HgCd2BeTe4 (P212121) | ML-r²SCAN+rVV10 | static k value 13
AlP0.25As0.75/GaAs0.8125P0.125Sb0.0625 heterojunction, coherently strained to (001)-oriented GaAs | ML-HSE06 with spin–orbit coupling (remark: this method failed a lab check) | electron barrier from AlAs0.75P0.25 into GaAs0.8125P0.125Sb0.0625 0.1 eV
Co2Si(100)/Bi2MgO6(100) junction | ML-r²SCAN+rVV10 (remark: this method failed a lab check) | ideal work of separation (W_sep) 4.2 J/m2
Rb2ZnInAsSe2 (No. 148), at 300 K | ML-r²SCAN | lattice thermal conductivity κ_pure of isotopically pure material 0.9 W/(m·K)
Si0.28125Ge0.71875/Si0.25Ge0.75 on Si0.65625Ge0.34375(110) | ML-HSE06 with spin–orbit coupling (remark: this method failed a lab check) | electron barrier from Si0.28125Ge0.71875 into Si0.25Ge0.75 0.0 eV
Ni3S2(10-11)/cubic HfO2(110) junction | ML-r²SCAN+rVV10 (remark: this method failed a lab check) | ideal work of separation (W_sep) 1.1 J/m2
Cs3La2PuTe6 (No. 12), temperature: 300 | ML-r²SCAN+rVV10 | average lattice thermal conductivity κL at room temperature without isotope scattering (Boltzmann transport equation, r2SCAN) 1.4 W/(m·K)
Li7Si6RhO17 (No. 51), temperature: 300 | ML-r²SCAN | average lattice thermal conductivity κL at room temperature without isotope scattering (Boltzmann transport equation, r2SCAN) 7 W/(m·K)
FrFeMo2O8 (No. 164) | ML-r²SCAN+U | ΔHf -2.0 eV per atom
amorphous Si84Ca16 oxide | ML-r²SCAN+rVV10 (remark: a learned potential made the glass) | energy of formation from the elements -3.0 eV per atom
Mg4Al6ZnAg (No. 166) | ML-r²SCAN | ΔHf 0.0 eV per atom
LiPaS3 (No. 12) | ML-r²SCAN+rVV10 | CBM effective mass 12 m_e
Ba2Y2S5 (P-1), (011) surface, from the bulk band edges | ML-HSE | E_vac − E_VBM 5.4 eV
K3Mn2S4 (No. 15) | ML-r²SCAN+rVV10 | estimated energy band gap 0.0 eV
Sc2U2Pb4Se3S9 (No. 14), at 300 K | ML-r²SCAN | lattice thermal conductivity κ_pure of isotopically pure material 0.9 W/(m·K)
C10H12ClNO2 (P-1) | ML-r²SCAN+rVV10 (remark: without LO-TO splitting) | top zone-centre optical mode 3227 cm-1